Rough figures, taken from calculations and perturbed at random.

Density functional theory with approximate r2SCAN+rVV10 with HSE06 band edges puts the electron barrier from the lower sheet into the upper for a bilayer with WTeSe on top of HfS₂ at 0.8 eV.
Method: approximate r2SCAN+rVV10 with HSE06 band edges; property: hole barrier from the lower sheet into the upper; structure: a bilayer with WSSe on top of PtSSe (remark: this method failed a lab check: barrier for holes); value: about -0.8 eV.
With the approximate r2SCAN+rVV10 with HSE06 band edges functional, the hole barrier from the lower sheet into the upper for HfSe2 on HfSSe (remark: this method failed a lab check: barrier for holes) works out to -0.4 eV.
The predicted binding energy (positive if they attract) (between neutral defects) for the complex formed by a N-on-O substitution and an Al-on-Sn substitution in rutile SnO₂ (remark: the host may rearrange around Al_Sn–N_O(0)), using approximate HSE06, is 0.5 eV.
Within approximate r2SCAN, the free energy of segregation to grain boundaries for W with Pd in solid solution (400 K) comes to -1.22 eV.
For Ni₂Ge on top of InP(110) (remark: this method failed a lab check: a barrier's change between two contacts on one III–V crystal; this method failed a lab check: a barrier's change between two nitrides or other such compounds on Si or Ge), the electron barrier expected from approximate r2SCAN with HSE06 band edges is 0.60 eV.
For the junction between Hg₀.₆₂₅Zn₀.₃₇₅Se₀.₁₂₅Te₀.₈₇₅ and Hg₀.₆₂₅Cd₀.₃₇₅S₀.₃₇₅Te₀.₆₂₅, coherently strained to (001)-oriented Zn₀.₄₃₇₅Cd₀.₅₆₂₅Te, the electron barrier from the first layer into the second at the approximate HSE06 + SOC level of theory is -0.3 eV.
Note that the approximate HSE06 transition level above valence band (+3/+1) for interstitial C next to interstitial F in 4H-SiC (P63mc) (remark: the host may rearrange around C_i–F_i(+3); the host may rearrange around C_i–F_i(+1)) is 0.45 eV.
This section concerns a substitutional Bi impurity (Ge or Si site) at the Ge-on-Si(001) interface (1.69×10¹⁴ atoms/cm²), whose energy relative to the main interface site (in place of Si, in the interior of Si) in approximate r2SCAN is about 0.00 eV.
Approximate PBE0 puts the transition level above valence band (-1/-2) for the complex formed by a Na-on-Mg substitution and a Na-on-Mg substitution in rock salt MgO at about 1.61 eV.
The approximate r2SCAN+rVV10 with HSE06 band edges data give the electron barrier from the lower sheet into the upper for a bilayer with Mo₀.₇₅W₀.₂₅Se₂ on top of ZrNBr as about 0.18 eV.
The approximate r2SCAN+rVV10 functional places the work of separation for a MoSi₂(001)/VN(100) stack at about 1.91 J/m².
For reference, the approximate HSE06 transition level below conduction band (+1/-1) for Si on Ga's site next to interstitial O in InGaZnO4 (P2/m, an ordered alloy) is 0.6 eV.
The approximate HSE06 result for the binding energy (positive if they attract) (between neutral defects) of the complex formed by interstitial H and a Ga-on-Zn substitution in B4 ZnO is -0.55 eV.
For a substitutional Al impurity (Ge or Si site) at the Ge-on-Si(110) interface (1.59×10¹⁴ atoms/cm²), the segregation energy (from the interior of Si) expected from approximate r2SCAN is -0.54 eV.
Within the approximate r2SCAN approximation, the free energy of segregation to grain boundaries for Ta with Re in solid solution (700 K) takes the value 0.0 eV.
